Estimates, from a fitted model

Columns: ML-estimated high-frequency dielectric constant; ML-estimated Young's modulus [GPa]; ML-estimated band gap [eV]
BaMnF6, 2.53 59 4.05
CeNdS3, 7.5 90 1.34
Mn0.01Yb0.99F3, 2.39 123 5.06
Nb2NiO5, 5.6 173 2.20
YbBI6, 4.54 14.8 2.14
CuBr0.25Cl0.75 (F-43m), 3.90 29.9 3.12
Ba3In2Bi2PdO10, 5.0 110 1.88
Al0.64In0.078Sn0.052Ga0.23N, 4.57 262 4.03
Y2IrCoO6 (P21/c), 6.3 153 0.58
Sr4As1.9Sb0.7, 8.3 54 1.17
Eu2Si2O7, 3.25 151 3.45
KV2O5, 4.07 59 0.75
Ba3InP3, 8.6 55 1.07
CoSb2Br12, 4.32 14.6 2.11
LiMgF3, 1.89 125 11.84
rhombohedral Sr2Mg2Fe12O22 (R-3m), 4.94 161 1.93
Ba2V4(SeO6)3, 4.23 64 2.42
Pr2MnO4, 4.59 148 2.69
SnCl4, 2.90 11.8 4.64
AlInFeO4, 3.67 181 2.51
BiCr0.7Mn0.3O3, 6.2 140 1.60
MnAl4ZnS8, 5.1 78 3.44
Sc2Al3As2P3, 9.7 106 1.13
CaGa2NiS5, 5.6 65 1.96
Cr2PbS4, 10.0 90 0.94
SnTe2O6 (R3), 3.99 54 4.01
CeRh4P12, 20.0 232 0.35
Pb1.83Mg0.7Nb1.3O6.39, 5.5 135 3.36
Cd0.9Zn0.1As2, 11.1 57 0.98
PdBr, 7.5 30.9 1.26
ZnCu2SnSe2.57S1.43, 8.3 70 1.17
Ge0.9Fe0.1S, 10.9 56 1.33